Estimates for ideal, clean interfaces

Task: estimate the surrogate r2SCAN+rVV10 result for Im-3m Li(100) on I4/mmm Ca4Sb2O(001) (remark: this method failed a lab check: work of separation).
Answer: work per unit area to separate the interface into two free surfaces 0.7 J/m²